Crystal & Symmetry & Case & Method & Energy to exchange two nearby atoms [eV] \\
\hline
Mn2(AsO4)Cl & Pna21, no. 33 & single Cl ↔ O site swap, charge: 0 & ML-r2SCAN+U & 2.73 \\
CaY2S3 & P-3m1 & Y and Ca on each other's sites, charge: 0 & ML-r²SCAN & 0.16 \\
TaHfMn & Cmcm, no. 63 & single Ta ↔ Hf site swap, charge: 0 & ML-r²SCAN & 0.42 \\
CaSbF5 & Pbcm, no. 57 & single Sb ↔ Ca site swap, charge: 0 & ML-r²SCAN & 1.10 \\
LiReO4 (lithium perrhenate) & C2/m, no. 12 & single O ↔ Li site swap, charge: 0 & ML-r²SCAN & 3.48 \\
Ca3In & Pnma, no. 62 & single In ↔ Ca site swap, charge: 0 & ML-r²SCAN & 1.74 \\
Pt2Si & Pnma & Pt and Si on each other's sites, charge: 0 & ML-r²SCAN & 2.77 \\
BaS2Sn2 & P4/nmm & Sn and S on each other's sites, charge: 0 & ML-r²SCAN & 2.22 \\
NaPaTe2 & R-3m & Te and Pa on each other's sites, charge: 0 & ML-r2SCAN+rVV10 & 4.47 \\
Ni8In2Bi & P4/mmm, no. 123 & single In ↔ Ni site swap, charge: 0 & ML-r²SCAN & 0.87 \\
WTc3C2 & P-6m2 & C and W on each other's sites, charge: 0 & ML-r²SCAN & 9.38 \\
Ta2S5 & C2/c, no. 15 & single Ta ↔ S site swap, charge: 0 & ML-r2SCAN+rVV10 & 5.79 \\
Si3ZrO8 & P-1, no. 2 & single Si ↔ Zr site swap, charge: 0 & ML-r²SCAN & 3.76 \\
SrPd5 & P6/mmm & Sr and Pd on each other's sites, charge: 0 & ML-r²SCAN & 2.94 \\
Pa6GaSi & Fm-3m, no. 225 & single Si ↔ Ga site swap, charge: 0 & ML-r²SCAN & -0.02 \\
Cr5AgB2 & I4/mcm & B and Ag on each other's sites, charge: 0 & ML-r²SCAN & 1.97 \\
Y3HfTaO4 & P1, no. 1 & single Ta ↔ Hf site swap, charge: 0 & ML-r²SCAN & 0.28 \\
Sr2BiTaO6 & C2/m, no. 12 & single Bi ↔ Ta site swap, charge: 0 & ML-r²SCAN & 0.85 \\
YNi4TeO11 & C2/m, no. 12 & single Ni ↔ Te site swap, charge: 0 & ML-r2SCAN+U & 1.32 \\
UMn4CdMo2O14 & Pnma, no. 62 & single O ↔ Mo site swap, charge: 0 & ML-r2SCAN+U & 7.17 \\
AuAlWO6 & P-1 & Al and Au on each other's sites, charge: 0 & ML-r²SCAN & 1.38 \\
Ba3Hg2As4 & C2/m, no. 12 & single As ↔ Hg site swap, charge: 0 & ML-r2SCAN+rVV10 & 1.43 \\
LaHfCo & P4/nmm, no. 129 & single Co ↔ La site swap, charge: 0 & ML-r²SCAN & 4.23 \\
La3NiScS7 & P63 & Sc and Ni on each other's sites, charge: 0 & ML-r²SCAN & 0.96 \\
Cs4Li8NpOsO10 & P-1 & Os and Cs on each other's sites, charge: 0 & ML-r2SCAN+U & 4.07 \\
Ti2GeFe3 & C2221, no. 20 & single Ge ↔ Fe site swap, charge: 0 & ML-r²SCAN & 1.01 \\
Cu2ZrGe & Fm-3m & Ge and Cu on each other's sites, charge: 0 & ML-r²SCAN & 0.98 \\
ScCu2Zn & Fm-3m, no. 225 & single Cu ↔ Zn site swap, charge: 0 & ML-r²SCAN & 0.27 \\
Ni3Bi2 & P-3m1, no. 164 & single Bi ↔ Ni site swap, charge: 0 & ML-r2SCAN+rVV10 & 2.39 \\
SrNi2Si & Pmmn, no. 59 & single Sr ↔ Si site swap, charge: 0 & ML-r2SCAN+rVV10 & 4.18 \\
La2Y5Sc2 & P-1, no. 2 & single Y ↔ Sc site swap, charge: 0 & ML-r²SCAN & -0.03 \\
LaAc7O12 & I212121 & La and Ac on each other's sites, charge: 0 & ML-r²SCAN & -0.27 \\